Estimates from a network trained on simulations for materials that may not exist (not first-principles results)

When N9H10O3 (space group Cc) is calculated with ML-r²SCAN+rVV10, the second-order elastic constant C<sub>66</sub> is 9 GPa.